Neural-network predictions for materials that may not exist (not calculations).

| Formula | Space group | Theory | Remark | Result |
|---|---|---|---|---|
| lithium in tantalum at 450 K | - | ML-r2SCAN meta-GGA | - | free energy of grain boundary segregation -0.9 eV |
| Sr3N2 | Ia-3 | ML-r2SCAN meta-GGA | without LO-TO splitting | highest phonon wavenumber at q = 0 (without LO–TO splitting) 409 cm-1 |